Surrogate-model predictions

## Fm-3m ThN(100) on P4/mmm TiAl(001)
ML-r2SCAN+rVV10 results
work of separation: 2.65 J/m²

## monoclinic Te<sub>2</sub>O<sub>5</sub>(001)/cubic Li<sub>3</sub>Sb(111) interface
ML-r2SCAN+rVV10 results
work of separation: 1.29 J/m²

## bcc V(110)/rhombohedral AlF<sub>3</sub>(11-20) interface
ML-r2SCAN+rVV10 results
remark: this method failed a lab check: work of separation
work of separation: 1.02 J/m²

## Fm-3m Pt(100) on Pm-3m CoAl(110)
ML-r2SCAN+rVV10 results
work of separation: 5.08 J/m²

## film of Ta(110) on SnO<sub>2</sub>(100)
ML-r2SCAN+rVV10 results
remark: this method failed a lab check: a work of adhesion's change between two substrates
work of separation: 4.62 J/m²

## C15 ZrW<sub>2</sub>(100)/cubic TiIr<sub>3</sub>(110) interface
ML-r2SCAN+rVV10 results
work of separation: 6 J/m²

## trigonal Ti<sub>2</sub>O(01-11)/bcc Li(110) interface
ML-r2SCAN+rVV10 results
work of separation: 1.52 J/m²

## cubic YSe(100)/tetragonal BaNb<sub>4</sub>O<sub>6</sub>(100) interface
ML-r2SCAN+rVV10 results
work of separation: 2.03 J/m²

## cubic BaSnO<sub>3</sub>(100)/tetragonal LaOF(100) interface
ML-r2SCAN+rVV10 results
work of separation: 1.51 J/m²

## tetragonal ZnP<sub>2</sub>(001)/cubic KBr(100) interface
ML-r2SCAN+rVV10 results
work of separation: 0.24 J/m²

## film of Ti(0001) on Ta-terminated tungsten carbide-type TaN(10−11)
ML-r2SCAN+rVV10 results
remark: this method has passed no lab check, and failed one on pairs that react
work of separation: 4.6 J/m²

## cubic InSb(100)/tetragonal NiF<sub>2</sub>(100) interface
ML-r2SCAN+rVV10 results
work of separation: 0.5 J/m²

## L10 NbIr(100)/hexagonal TaB<sub>2</sub>(0001) interface
ML-r2SCAN+rVV10 results
work of separation: 5.8 J/m²

## orthorhombic LaRh(010)/aragonite-type LaBO<sub>3</sub>(100) interface
ML-r2SCAN+rVV10 results
remark: this method failed a lab check: work of separation
work of separation: 1.15 J/m²

## Pm-3m Ti3AlN(110) on Fm-3m Ac(110)
ML-r2SCAN+rVV10 results
work of separation: 2.71 J/m²

## cubic HoTe(100)/rhombohedral IrF<sub>3</sub>(10-11) interface
ML-r2SCAN+rVV10 results
remark: this method failed a lab check: work of separation
work of separation: 3 J/m²

## Ama2 Sr2SnS4(100) on F-43m AlSb(110)
ML-r2SCAN+rVV10 results
work of separation: 0.89 J/m²

## monoclinic Pd<sub>5</sub>B<sub>2</sub>(100)/orthorhombic Si<sub>2</sub>N<sub>2</sub>O(100) interface
ML-r2SCAN+rVV10 results
remark: this method failed a lab check: work of separation
work of separation: 2.98 J/m²

## tetragonal Pd<sub>4</sub>S(110)/WC-type MoP(10-11) interface
ML-r2SCAN+rVV10 results
work of separation: 3.45 J/m²

## Fm-3m MgSe(100) on R-3m Ba2NF(10-14)
ML-r2SCAN+rVV10 results
work of separation: 1.03 J/m²

## C15 HfMo<sub>2</sub>(111)/CaCu5-type ThIr<sub>5</sub>(0001) interface
ML-r2SCAN+rVV10 results
work of separation: 7.39 J/m²

## C2/m CoGe(100) on P63/mmc Dy(0001)
ML-r2SCAN+rVV10 results
work of separation: 3.47 J/m²

## Fm-3m ErAs(100) on Fm-3m Co2MnSi(110)
ML-r2SCAN+rVV10 results
work of separation: 2.13 J/m²

## cubic AgBr(110)/PbFCl-type NdSF(001) interface
ML-r2SCAN+rVV10 results
work of separation: 0.69 J/m²